{"compound": "NH4V3O8", "space_group": "P21/m", "method": "ML-r2SCAN+rVV10", "electron effective mass m* [m₀]": 3}
{"compound": "YPd12Bi3", "space_group": "P4/mmm", "method": "ML-r2SCAN", "estimated E_gap [eV]": 0.0}